Estimates, from a fitted model

# ML-estimated formation enthalpy [eV/atom]; ML-estimated total thermal conductivity [W m⁻¹ K⁻¹]
ScBr3, -1.99 1.70
AsCsO2, -1.69 1.27
AgScF4, -3.20 1.50
Rb2HgBr4 (Pnma), -1.42 0.440
FeTeBr (Pnnm), -0.44 2.15
LaF0.736H0.184I2, -2.44 1.23
Cs2NaPrBr6, -2.17 0.462
BaMg(SiO3)2, -3.32 2.54
Ca4In2Te2Se5, -1.52 0.82
Ti0.74Zr0.26O2 (Pbcn), -3.40 3.36
BaCe3S3I5, -2.12 0.66
Cu3S2, -0.27 2.74
HoCu6.7Ga5.3, -0.27 32.6
Li3InN2, -0.49 7.9
PtN, 0.35 76
Na3ReB6O14, -2.38 2.90
B4Ru3, -0.33 110
Cs4FeAu3F16, -2.08 0.93
Mn2.7075Fe0.1425O4, -1.99 4.00
GeMo (I41/amd), -0.18 11.0
Li15.7632Nd0.6568Si4, -0.27 1.50
CaDy2CuO5, -3.10 2.51
NiW3, 0.04 21.9
GdCa3, -0.01 11.6